All values below are estimates from a machine-learned model of what the named method would give, not calculations or measurements. Some random noise has been added.

Turning to the Ca5Ge3/Si(001) interface with an extra Ta atom between lattice sites (remark: an idealized interface), the ML-r2SCAN interface segregation energy (referenced to the dopant inside the semiconductor, negative if the best interface site attracts it) amounts to -1.7 eV.
Based on ML-r2SCAN, the segregation energy (minimum dopant energy over interface sites minus its energy within the semiconductor) for Se on a host lattice site at the junction of Ta and SiGe(110) (remark: an idealized interface) is estimated at -2.8 eV.
The table lists the ML-r2SCAN segregation energy (dopant energy at the best interface site minus that inside the semiconductor) for the Bi_Ge substitutional defect at an interface site in the YSi/Ge(110) stack (remark: an idealized interface) as -1.3 eV.
ML-r2SCAN | the Al_i defect at an interface site in the WB (relaxed from COD 9008954)/Si(001) stack (remark: an idealized interface) | interface segregation energy (lowest-energy interface site minus semiconductor bulk site) | -2.6 eV
For the Pt_i defect at the junction of TiAl and SiGe(110) (remark: an idealized interface), the ML-r2SCAN solute segregation energy (energy with the dopant at its preferred interface site less that with it in the semiconductor) is about -2.3 eV.
The entry for amorphous Ta0.7Ga0.3O2.2 on Si(001) with an extra Ni atom between lattice sites at the interface (remark: an idealized interface; a learned potential made the glass) records the ML-r2SCAN best-site segregation energy as -0.48 eV.
Within ML-r2SCAN, the minimum segregation energy (interface minus semiconductor interior, at the most favourable site) for the N_Si substitutional defect at the TiB2/Si(111) interface (remark: an idealized interface) comes to -2.59 eV.
